Machine-learning estimates, not calculations

When an Ac(111) (Fm-3m)/SrPd$_5$(0001) (P6/mmm) stack is calculated with ML-r²SCAN+rVV10, the work of separation is 3.96 J/m².
We ran ML-r²SCAN+rVV10 on P4/mcc NbTe4(100) on P63/mmc Be(0001) and found that its work of separation is 0.5 J/m².